The following values are all machine-learning estimates of the named functional's results, rather than calculations or measurements. Some random noise has been added.

Estimated r2SCAN predicts the segregation energy (energy change on moving the dopant from inside the semiconductor to its most stable interface site) for the PdSn/Si (111) interface with one Be atom in place of a host Si atom (remark: an idealized interface) to be -2.0 eV.
For the segregation energy per dopant atom for the C_i defect where Ni2Ge meets Si (110) (remark: an idealized interface), the estimated r2SCAN value is -1.7 eV.
Note that the estimated r2SCAN interface segregation energy for interstitial O where Gd5Si3 meets Si (111) (remark: an idealized interface) is -1.9 eV.
With the estimated r2SCAN functional, the interfacial segregation energy (energy at the preferred interface site, taking the semiconductor interior as zero) for the Ni_i defect at the interface of ScSi (CrB type) on Si (111) (remark: an idealized interface) works out to -0.60 eV.
For the Ga/Si (110) interface with a single Mo interstitial (remark: an idealized interface), we find the estimated r2SCAN bulk-to-interface transfer energy (dopant energy at the best interface site minus that in the semiconductor) to be about -2.38 eV.
Method: estimated r2SCAN; property: segregation energy; structure: a single C atom replacing Si at the interface of SiGe (001) with an overlayer of Ta5Si3 (remark: an idealized interface); value: about -1.3 eV.
When the La4Rh3/Si (111) heterointerface hosting the Pt interstitial (remark: an idealized interface) is treated with estimated r2SCAN, the dopant segregation energy (best interface site relative to the semiconductor interior, negative if the interface is preferred) is -2.0 eV.
For the interface segregation energy of Bi occupying one Si site at an interface site in the EuSi2 (ThSi2 type)/SiGe (001) stack (remark: an idealized interface), estimated r2SCAN yields about -1.5 eV.
Next is Bi occupying one Ge site at an interface site in the Rh (fcc)/Ge (001) stack (remark: an idealized interface), where estimated r2SCAN puts the bulk-to-interface segregation energy at -1.53 eV.
Going by estimated r2SCAN, the segregation energy per atom (most stable interface position minus a position inside the semiconductor) for a substitutional B atom at an interface site in the Ni3Sn4 (relaxed from COD 2106093)/Si (111) stack (remark: an idealized interface) should be about -0.54 eV.
If you need the segregation energy (dopant energy at the best interface site minus that inside the semiconductor) for interstitial C at the plane of contact between Rh2Si (Co2Si type) and Si (111) (remark: an idealized interface), estimated r2SCAN gives -1.37 eV.
